Surrogate-model predictions

Crystal	Symmetry	Case	Functional	Remark	Result
rock-salt MgO	-	Ge_Mg-Ti_Mg complex	ML-HSE06	shallow levels aren't counted	+1/0 level, VBM-referenced 4.94 eV
polar orthorhombic HfO2	-	Si on O's site next to Ta on Hf's site	ML-predicted HSE06	shallow levels aren't counted	(-4/-5) level measured from the valence band maximum 5.67 eV
HfZrO4	Pc	complex of the Fe_i defect and one Re atom in place of a host Zr atom at nearest-neighbour separation, an ordered alloy	ML-HSE06	shallow levels aren't counted	ε(+4/+3) above the valence band maximum 2.26 eV
4H-SiC	P63mc	Cr_i interstitial beside S at a C site	estimated HSE06	shallow levels aren't counted	transition level above valence band (+3/+2) 1.01 eV
hexagonal La2O3	-	N-on-O substitution in the first coordination shell of a single Ta atom replacing La	ML-estimated HSE06	shallow levels aren't counted	+5/+4 thermodynamic level (from VBM) 1.46 eV
zinc-blende GaAs	-	Mo_Ga substitution beside Al on the Ga site	estimated HSE06	shallow levels aren't counted	ε(0/-1) above the valence band maximum 1.19 eV
corundum (Al2O3)	-	one Na atom in an interstitial position paired with a single O interstitial at nearest-neighbour distance	ML-HSE06	shallow levels aren't counted	+2/+1 level, VBM-referenced 0.75 eV
cubic ZnS	-	germanium in place of one zinc atom next to a zinc vacancy	ML-estimated HSE06	shallow levels aren't counted	position of the 0/-2 level above the VBM 2.59 eV
rutile GeO2	P42/mnm	Ti_Ge substitution next to interstitial Fe	ML-HSE06	shallow levels aren't counted	ε(+1/0) referenced to the valence band edge 3.39 eV
α-quartz SiO2	-	F atom occupying an O site paired with a Sc_Si substitution	ML-predicted HSE06	shallow levels aren't counted	E(+1/0) − E_VBM 0.47 eV
hafnon (HfSiO4)	-	Ag on Si's site next to F on O's site	surrogate HSE06	shallow levels aren't counted	E(-2/-4) − E_VBM 6.82 eV
β-Ga2O3	-	Nb_Ga substitution beside substitutional Mo on the Ga sublattice	surrogate HSE06	shallow levels aren't counted	transition level above valence band (+1/0) 3.65 eV